# Predictions of a model fitted to DFT (not simulated directly)

When Cs2NaLuI6 (Fm-3m) is calculated with ML-hybrid DFT (HSE06), the estimated band gap is 4.4 eV.

When ordered Mg0.75Zn0.25O (Pmn21) is calculated with ML-HSE06+D3, the estimated band gap is 4.6 eV.

When Rh2HfPuS6Cl2 (Pbca) is calculated with ML-hybrid DFT (HSE06), the estimated band gap is 1.2 eV.

When V3Ti9Ge3N7 (P3m1) is calculated with ML-hybrid DFT (HSE06), the estimated band gap is 0.0 eV.

When KCaYBr6 (P-31c) is calculated with ML-hybrid DFT (HSE06), the estimated band gap is 5.7 eV.

When CuZn3SiS (P1) is calculated with ML-HSE06+D3, the estimated band gap is 0.0 eV.

We ran ML-hybrid DFT (HSE06) on Sn2Hg3GeSe3 (I-4) and found that its estimated band gap is 0.0 eV.

We ran ML-DD-RSH-CAM with spin-orbit coupling on GaB2N3 (R3m) and found that its estimated band gap is 5.0 eV.

When BeCa3O4 (P4/nmm) is calculated with ML-hybrid DFT (HSE06), the estimated band gap is 5.0 eV.

When BiAgSeTe (Pm) is calculated with ML-hybrid DFT (HSE06), the estimated band gap is 0.7 eV.

When TaLaTe (Pnma) is calculated with ML-hybrid DFT (HSE06), the estimated band gap is 0.0 eV.

We ran ML-G0W0 with spin-orbit coupling on ZnLi2O2 (P3m1) and found that its estimated band gap is 4.7 eV.

When RuFeCd2O6 (P21/c) is calculated with ML-hybrid DFT (HSE06), the estimated band gap is 2.0 eV.

When InCr5S8 (Cm) is calculated with ML-hybrid DFT (HSE06), the estimated band gap is 1.7 eV.

We ran ML-hybrid DFT (HSE06) on Pd3TaLi3S4 (P-43m) and found that its estimated band gap is 1.6 eV.

When CuCl2GaS4 (I-4) is calculated with ML-GW (G0W0@r2SCAN), the estimated band gap is 2.9 eV.